Estimates, from a fitted model

# ML-estimated v_L [km/s]; ML-estimated thermal conductivity [W/(m K)]; ML-estimated bulk modulus [GPa]
Mn₃O: 5.7 7.9 120
PrGaOS₂: 5.1 1.76 90
Ce₀.₉₉La₀.₀₁Br₃: 3.0 0.80 29
Ga₄O₃: 5.3 4.32 90
KZrCl₅: 3.1 0.95 12
Au₂Ge₂O₇: 3.3 8.1 35
TiMnP: 7.4 10.7 160
P63/mmc La0.01Pr0.99: 2.7 10.1 29
CaSb: 4.2 2.09 42
Ag₂TiTeO₆: 5.0 1.54 110
K₈Zn₁₄.₃₉Cu₃.₆₁Sb₂₈: 3.4 1.47 38
Ga2NiSe4: 3.5 3.68 39
LuNi0.97Co0.03Sb: 4.5 3.84 110
CuCdAlTe₃: 3.7 1.65 49
GeInS₃ (#148): 3.8 1.97 39
Mg₂Si₀.₇₉Ge₀.₂Sb₀.₀₀₉As₀.₀₀₁ (#225): 7.2 3.75 54